ML estimates for known or invented materials (not first-principles results):

ML-HSE06 + spin-orbit coupling gives AlAs0.1875P0.8125/AlP on Al0.5Ga0.5As(001) an estimated band gap Eg of the first layer of 1.84 eV.
ML-HSE06 + spin-orbit coupling predicts that Hg0.0625Mg0.9375Se/Al0.875Ga0.125As0.875P0.125, pseudomorphic on InP(001) has an estimated band gap Eg of the first layer of 3.01 eV.
ML-HSE06 + spin-orbit coupling gives In0.3125Al0.375Ga0.3125As0.25Sb0.75/In0.875Ga0.125As, pseudomorphic on GaAs(110) an estimated band gap Eg of the first layer of 0.447 eV.
ML-HSE06 + spin-orbit coupling gives AlAs0.4375P0.5625/GaAs0.3125P0.6875, pseudomorphic on In0.6875Al0.3125P(001) an estimated band gap Eg of the first layer of 1.73 eV.
ML-HSE06 + spin-orbit coupling predicts that In0.875Al0.125P/Al0.0625Ga0.9375As, pseudomorphic on InAs0.4375P0.5625(001) has an estimated band gap Eg of the first layer of 1.41 eV.
ML-HSE06 + spin-orbit coupling gives Zn0.0625Cd0.9375Te/Zn0.375Mg0.625Te, pseudomorphic on CdTe(001) an estimated band gap Eg of the first layer of 1.27 eV.
ML-HSE06 + spin-orbit coupling predicts that AlAs0.875P0.125/In0.25Ga0.75As on GaAs(001) has an estimated band gap Eg of the first layer of 1.98 eV.
ML-HSE06 + spin-orbit coupling gives InAs0.25P0.75/In0.25Al0.75Sb, pseudomorphic on GaSb(001) an estimated band gap Eg of the first layer of 0.73 eV.